Surrogate-model predictions

alpha-quartz SiO2, Be on Si's site next to C on Si's site by ML-predicted HSE06 (remark: shallow levels aren't counted) → location of ε(0/-1) above the valence band edge 2.31 eV
α-Al2O3, Mn_i defect in the first coordination shell of the Nb-on-Al substitution by ML-estimated HSE06 (remark: shallow levels aren't counted) → 0/-1 charge-state transition energy above the VBM 6.75 eV
c-BAs, nearest-neighbor pair of a Li interstitial and an extra, interstitial Li atom by ML-HSE06 (remark: shallow levels aren't counted) → transition level above valence band (+2/0) 1.6 eV
wurtzite BeO, complex of a W_Be substitution and an extra, interstitial Fe atom by ML-predicted HSE06 (remark: shallow levels aren't counted) → +5/+4 level, VBM-referenced 1.16 eV